# Predictions of a model fitted to DFT for known or invented materials (not calculations)

[ML-r2SCAN+rVV10 with HSE06 band edges] W (110)–rutile-structured SnO2 (100) interface: Schottky barrier to the conduction band = -0.46 eV
[an ML model of a dielectric-dependent hybrid with spin–orbit coupling] β-AlGaO3/β-Al0.5In0.25Ga1.25O3 on β-In0.5Ga1.5O3(001) (remark: this method failed a lab check): ΔE_v (β-AlGaO3 relative to β-Al0.5In0.25Ga1.25O3) = -0.12 eV